Values estimated by a neural network for materials that may not exist:

ML-r2SCAN run on Ge2Ru3Pd [P4/mmm], (001) surface finished: NH₃ adsorption energy (r2SCAN) = -0.74 eV
ML-RPBE run on (100) Th₄C₂O surface [C2/m] finished: energy of nitrogen adsorption with the revised Perdew–Burke–Ernzerhof (RPBE) functional = -2.19 eV
an ML model of the study of adsorption in HSE06+D4 (starting from r²SCAN's structures) run on (100) Hg₂GeO₃ surface [Cmc2₁] finished: energy of adsorption of OH from the D4-corrected HSE06 hybrid functional = 2.02 eV
ML-r2SCAN run on GaGe4As [P3m1], (0001) surface finished: DFT-r2SCAN adsorption energy of atomic sulfur = -0.59 eV
ML-RPBE run on (010) Sc₂PdSn surface [P2₁/m] finished: energy of oxygen adsorption with the revised Perdew–Burke–Ernzerhof (RPBE) functional = -2.45 eV
ML-RPBE run on (110) HfV₇Pt₄C₆ surface [C2] finished: ΔE_NH* (RPBE) = -0.82 eV
an ML model of the study of adsorption in HSE06+D4 (starting from r²SCAN's structures) run on (100) WRh₃₁ surface [Pm3̄m] finished: adsorption energy of hydrogen from HSE06 with the D4 dispersion correction = -0.92 eV
ML-RPBE run on LaNiGe2 [Cmcm], (001) surface finished: energy of carbon adsorption with the revised Perdew–Burke–Ernzerhof (RPBE) functional = 3.01 eV
an ML model of the study of adsorption in HSE06 (starting from r²SCAN's structures) run on SrAl₄O₇ (strontium dialuminate) [C2/c], (311̄) surface plane finished: HSE06-calculated hydrogen adsorption energy ΔE_H = 0.66 eV
ML-RPBE run on (101̄0) RbMn₃Mo₁₀S₂₆ surface [P6₃/m] finished: ΔE_OH* (RPBE) = -0.50 eV
ML-BEEF-vdW, on RPBE's structures run on (101̄2) Si₂Rh₃In surface [P3̄m1] finished: CH₃ adsorption energy (BEEF-vdW) = 0.83 eV
an ML model of the study of adsorption in HSE06 (starting from r²SCAN's structures) run on (110) ScRh surface [Pm3̄m] finished: ΔE_ads(CO) at the HSE06 level = -2.00 eV